crystal & space group & system & theory & energy cost of swapping two nearby atoms [eV] \\
\hline
La8Y7MgSc7W & P4/nmm & single Sc ↔ Y site swap, charge: 0 & ML-DFT-r2SCAN & -0.19 \\
Y4RuCu3 & P4/mmm & Cu and Ru on each other's sites, charge: 0 & ML-DFT-r2SCAN & 0.03 \\
Y4Rh7Ge6 & Im-3m & single Ge ↔ Rh site swap, charge: 0 & ML-DFT-r2SCAN & 2.14 \\
SrPt2Si2 & I4/mmm & single Pt ↔ Si site swap, charge: 0 & ML-DFT-r2SCAN & 1.31 \\
AgLiSe & P4/nmm & Ag and Li on each other's sites, charge: 0 & ML-DFT-r2SCAN & 0.52 \\
vanadium monocarbide (VC) & Fm-3m & single C ↔ V site swap, charge: 0 & ML-DFT-r2SCAN & 11.64 \\
BaHf(NbO4)2 & C2221 & single Ba ↔ Hf site swap, charge: 0 & ML-DFT-r2SCAN & 3.83 \\
Rb2PbZnS4 & I-42m & Rb and S on each other's sites, charge: 0 & ML-r2SCAN+rVV10 & 3.59 \\
SiO(SeO3) & P21/c & single Si ↔ Se site swap, charge: 0 & ML-DFT-r2SCAN & 3.45 \\
CrSSe3 & R-3 & single Cr ↔ S site swap, charge: 0 & ML-r2SCAN+rVV10 & 3.34 \\
L12-ordered CoPd3 & - & single Co ↔ Pd site swap, charge: 0 & ML-DFT-r2SCAN & 0.31 \\
Gd2ZrO5 & P1 & single Zr ↔ Gd site swap, charge: 0 & ML-DFT-r2SCAN & 0.18 \\
Sc2GaF9 & P-3m1 & single F ↔ Ga site swap, charge: 0 & ML-DFT-r2SCAN & 8.27 \\
GdLu2H3O3 & Imm2 & Gd and H on each other's sites, charge: 0 & ML-DFT-r2SCAN & 5.79 \\
LaCrGeO5 & P321 & single La ↔ Ge site swap, charge: 0 & ML-DFT-r2SCAN & 4.59 \\
Cu3InP7 & P21/m & single Cu ↔ In site swap, charge: 0 & ML-DFT-r2SCAN & 1.17 \\
Tb2TeSe2 & Immm & single Te ↔ Se site swap, charge: 0 & ML-DFT-r2SCAN & 0.20 \\
Zr4VN4 & I4/m & single V ↔ Zr site swap, charge: 0 & ML-DFT-r2SCAN & 1.70 \\
SrHfSi3O9 & P-6c2 & single Hf ↔ Si site swap, charge: 0 & ML-DFT-r2SCAN & 3.25 \\
V3Mo3Ge2 & R32 & single Mo ↔ V site swap, charge: 0 & ML-DFT-r2SCAN & 0.44 \\
HfFeSi & Pnma & single Fe ↔ Si site swap, charge: 0 & ML-DFT-r2SCAN & 2.78 \\
BiCa2VO6 & P-1 & Bi and Ca on each other's sites, charge: 0 & ML-DFT-r2SCAN & 0.84 \\
MgSnO3 & Pnma & Mg and Sn on each other's sites, charge: 0 & ML-DFT-r2SCAN & 0.94 \\
CaCdO2 & Pnma & single Ca ↔ Cd site swap, charge: 0 & ML-DFT-r2SCAN & 0.33 \\
Ni3Ga4 & R-3m & single Ni ↔ Ga site swap, charge: 0 & ML-DFT-r2SCAN & 1.46 \\
MgInSe2 & I-42d & single Mg ↔ In site swap, charge: 0 & ML-DFT-r2SCAN & -0.12 \\
Ba2Ni2In & C2/c & In and Ni on each other's sites, charge: 0 & ML-DFT-r2SCAN & 0.99 \\
Y3NiIn5 & P-62m & single In ↔ Ni site swap, charge: 0 & ML-DFT-r2SCAN & 1.13 \\
Mg5Ge2N6 & C2/m & single Mg ↔ Ge site swap, charge: 0 & ML-DFT-r2SCAN & 2.01 \\
CCdTS (Cu2CdSnS4) & I-4 & single Cu ↔ Cd site swap, charge: 0 & ML-DFT-r2SCAN & 0.25 \\
LaCo3Si2 & Imma & single Co ↔ Si site swap, charge: 0 & ML-DFT-r2SCAN & 2.37 \\
YVO4 & I41/amd & Y and V on each other's sites, charge: 0 & ML-DFT-r2SCAN & 6.49 \\